Machine-learning estimates, not calculations

wurtzite CuI(0001)B/rhombohedral Bi2Te3(0001) stack | ML-predicted r²SCAN+rVV10 | ideal work of separation 0.2 J/m2
cubic NiMnSb(111)/bcc Li(110) stack | ML-predicted r²SCAN+rVV10 | ideal work of separation 1.9 J/m2
hexagonal YGa2(10-11)/tetragonal K2HgO2(001) stack | ML-predicted r²SCAN+rVV10 (remark: this method failed a lab check: work of separation) | ideal work of separation 0.6 J/m2
TaN(10-10) (P-6m2)/trigonal Sc2C(0001) stack | ML-predicted r²SCAN+rVV10 | ideal work of separation 3.8 J/m2
trigonal Ni2In3(0001)/orthorhombic ZnGeN2(010) stack | ML-predicted r²SCAN+rVV10 (remark: this method failed a lab check: work of separation) | ideal work of separation 1.8 J/m2
cubic MnO(100)/cubic InAs(110) stack | ML-predicted r²SCAN+rVV10 | ideal work of separation 0.6 J/m2
film of K(110) on N-ended antiperovskite-structured Ti3AlN(111) | ML-predicted r²SCAN+rVV10 (remark: this method has passed no lab check, and failed one on pairs that react) | ideal work of separation 1.1 J/m2
orthorhombic PdSi(011)/tetragonal MnPd(110) stack | ML-predicted r²SCAN+rVV10 | ideal work of separation 2.8 J/m2
Fm-3m LaS(100) on P4132 Mo3Al2C(100) | ML-predicted r²SCAN+rVV10 | ideal work of separation 2.1 J/m2
β-Mg2V2O7(010)/tetragonal RbAlF4(001) stack | ML-predicted r²SCAN+rVV10 | ideal work of separation 0.2 J/m2
cubic YMg(100)/tetragonal NdOBr(001) stack | ML-predicted r²SCAN+rVV10 (remark: this method failed a lab check: work of separation) | ideal work of separation 0.6 J/m2
cubic MgAl2O4(110)/perovskite NdScO3(001) stack | ML-predicted r²SCAN+rVV10 | ideal work of separation 2.8 J/m2